Machine-learning estimates, not calculations

ML-predicted r2SCAN+rVV10 gives Pm-3m YMg(100) on P-1 HfZrO4(001) [baddeleyite (001)] (remark: this method failed a lab check: work of separation) an interfacial work of separation of 3.1 J m⁻².
ML-predicted r2SCAN+rVV10 predicts that Pnma MoGe2(001) on Pna21 CdP2(100) (remark: this method failed a lab check: work of separation) has an interfacial work of separation of 1.5 J m⁻².
ML-predicted r2SCAN+rVV10 gives YP (100)/MoSe2 (0001) (remark: this method failed a lab check: work of separation) an interfacial work of separation of 0.5 J m⁻².
ML-predicted r2SCAN+rVV10 predicts that YVO4 (100)/cubic GeTe (111) has an interfacial work of separation of 0.4 J m⁻².
ML-predicted r2SCAN+rVV10 predicts that P63/mmc Zr(0001) on I41/a BaMoO4(001) (remark: this method failed a lab check: work of separation) has an interfacial work of separation of 2.5 J m⁻².
ML-predicted r2SCAN+rVV10 predicts that Cs2P3 (001)/AlN (10-10) has an interfacial work of separation of 0.4 J m⁻².
ML-predicted r2SCAN+rVV10 gives Pm-3m ZrRu(110) on Pm-3m Ni3Si(110) an interfacial work of separation of 4.3 J m⁻².
ML-predicted r2SCAN+rVV10 gives Cmcm ZrSi(001) on P63/mmc La(0001) an interfacial work of separation of 2.5 J m⁻².
ML-predicted r2SCAN+rVV10 gives TiAl (001)/ZrIr3 (111) an interfacial work of separation of 5.4 J m⁻².
ML-predicted r2SCAN+rVV10 gives Fdd2 Y3Ge5(010) on Fm-3m Al(100) an interfacial work of separation of 1.6 J m⁻².
ML-predicted r2SCAN+rVV10 predicts that HfSi (210)/MgS (100) (remark: this method failed a lab check: work of separation) has an interfacial work of separation of 1 J m⁻².
ML-predicted r2SCAN+rVV10 predicts that HfN (100)/Nb5Se4 (110) has an interfacial work of separation of 1.6 J m⁻².
ML-predicted r2SCAN+rVV10 predicts that LiTl (100)/Sc4C3 (110) (remark: this method failed a lab check: work of separation) has an interfacial work of separation of 1.6 J m⁻².
ML-predicted r2SCAN+rVV10 gives I41/amd CaCrO4(110) on Pnma TcP3(100) an interfacial work of separation of 1.1 J m⁻².
ML-predicted r2SCAN+rVV10 gives NiSi2 (111)/SmRh (110) an interfacial work of separation of 2.9 J m⁻².
ML-predicted r2SCAN+rVV10 gives Pm-3m PdCu3(100) on Fd-3m ZnCr2O4(100) (remark: this method failed a lab check: work of separation) an interfacial work of separation of 2.1 J m⁻².
ML-predicted r2SCAN+rVV10 gives W2C (010)/hexagonal C (0001) an interfacial work of separation of 1.1 J m⁻².
ML-predicted r2SCAN+rVV10 gives Zn(0001) on La-ended La2SiO5(010) (X1 oxyorthosilicate structure) (remark: this method failed a lab check: a work of adhesion's change between two substrates) an interfacial work of separation of 0.8 J m⁻².
ML-predicted r2SCAN+rVV10 predicts that Ta2N (10-10)/TeO3 (01-12) (remark: this method failed a lab check: work of separation) has an interfacial work of separation of 7.6 J m⁻².
ML-predicted r2SCAN+rVV10 gives NiGe (101)/Sr4As2O (110) (remark: this method failed a lab check: work of separation) an interfacial work of separation of 1.2 J m⁻².
ML-predicted r2SCAN+rVV10 predicts that Fm-3m LuS(100) on Pm-3n V3Si(110) has an interfacial work of separation of 2.3 J m⁻².
ML-predicted r2SCAN+rVV10 gives WSi2 (110)/NaYS2 (10-14) (remark: this method failed a lab check: work of separation) an interfacial work of separation of 1.1 J m⁻².
ML-predicted r2SCAN+rVV10 gives orthorhombic BaTiO3 (010)/Sr3Ti2O7 (001) an interfacial work of separation of 0.7 J m⁻².
ML-predicted r2SCAN+rVV10 gives Ni3Se2 (10-11)/SrMg (100) an interfacial work of separation of 2.5 J m⁻².
ML-predicted r2SCAN+rVV10 predicts that TiTe2 (0001)/RbCl (100) (remark: this method failed a lab check: work of separation) has an interfacial work of separation of 0.2 J m⁻².
ML-predicted r2SCAN+rVV10 gives P-6m2 LiPd(10-11) on P42/mnm TaO2(100) an interfacial work of separation of 2 J m⁻².
ML-predicted r2SCAN+rVV10 predicts that PtSe2 (0001)/Ca2PI (0001) (remark: this method failed a lab check: work of separation) has an interfacial work of separation of 0.2 J m⁻².
ML-predicted r2SCAN+rVV10 predicts that Pt2Ge3 (100)/4H SiC (10-10) (remark: this method failed a lab check: work of separation) has an interfacial work of separation of 2.9 J m⁻².
ML-predicted r2SCAN+rVV10 gives BaB2Se6 (001)/LaNbO4 (110) an interfacial work of separation of 0.4 J m⁻².
ML-predicted r2SCAN+rVV10 gives Pnnm NiSb2(101) on P63/mmc Ti2AlC(0001) an interfacial work of separation of 3.2 J m⁻².
ML-predicted r2SCAN+rVV10 gives NaRhO2 (0001)/SrF2 (111) an interfacial work of separation of 0.4 J m⁻².
ML-predicted r2SCAN+rVV10 predicts that Ta (110)/ε-GaSe (0001) (remark: this method failed a lab check: work of separation) has an interfacial work of separation of 1.8 J m⁻².